These calculated values have been blurred a little, so none is exact.

Approximate r²SCAN migration energy barrier Em parallel to the (0 0 1) plane for Zn migration by the interstitial mechanism in InGaAs2 (P-4m2, ordered zinc-blende, charge +2): 1.0 eV.
We report the approximate HSE06 (VASP, unrelaxed, spin: True, spin orbit: False) energy change on segregation from the bulk for antimony replacing silicon at site 4 (surrounded by 1 Co and 4 Si) in atomic plane 2 of sample 2 of an amorphous Co₀.₅₀Si₀.₅₀ contact on silicon as about -0.86 eV.
Using approximate r²SCAN, we find that the work of separation W_sep without relaxation for a largely disordered Al₃Pt/amorphous Al₂O₃ gate stack, with 2 O/nm² at the interface (remark: a learned potential made the glass) is about 1.7 J/m2.
Here the (1+/0) CTL above the VBM for a defect pair of substitutional lithium on the aluminum site and the hydrogen interstitial in AlN is given by approximate HSE as 0.82 eV.
For reference, the approximate HSE06 with spin–orbit coupling barrier height for holes going from the first layer to the second layer for the MgTe–CdMgTe (43.75% Cd) heterointerface, coherently strained to (110)-oriented Cd₀.₁₂₅Mg₀.₈₇₅Te is -0.08 eV.
Method: approximate r²SCAN; property: association energy (> 0 is attractive) for C_O•• + Sr_Zr′′ ⇌ (C_O–Sr_Zr)×; structure: a defect pair of substitutional carbon on the oxygen site and substitutional strontium on the zirconium site in baddeleyite (ZrO₂); value: 1.48 eV.
The barrier height for electrons going from the substrate to the film that approximate r2SCAN+rVV10 with HSE06 band edges assigns to the monoclinic As₂Se₃(010)/cubic K₂Pt(110) heterojunction is 0.6 eV.
Note that the approximate r²SCAN grain boundary segregation energy for the lowest-energy site for a solid solution of rhenium in ruthenium at a temperature of 800 K is 0.11 eV.
We report the approximate HSE association energy (> 0 is attractive) for neutral pair from neutral constituents for a defect pair of substitutional cadmium on the indium site and substitutional oxygen on the phosphorus site in InP as 1.76 eV.
Note on a defect pair of substitutional carbon on the oxygen site and substitutional yttrium on the zirconium site in monoclinic ZrO₂: association energy (> 0 is attractive) for neutral pair from neutral constituents with approximate HSE is about 2.6 eV.
The short answer is that the approximate r2SCAN+rVV10 with HSE06 band edges barrier height for holes going from the bottom layer to the top layer for a GaS/ZrSSe van der Waals heterostructure (remark: this method failed a lab check: barrier for holes) is 1.15 eV.
Our approximate r²SCAN estimate of the migration energy barrier Em parallel to the (0 0 1) plane for vacancy-assisted diffusion of substitutional titanium on zinc sites in ZnO (neutral charge state) is 1.56 eV.
Approximate r2SCAN+rVV10 with HSE06 band edges puts the p-type SBH for tetragonal FePt(001) on trigonal HfSe₂(0001) (remark: this method failed a lab check: a barrier's change between two metals on one substrate) at about 1.23 eV.
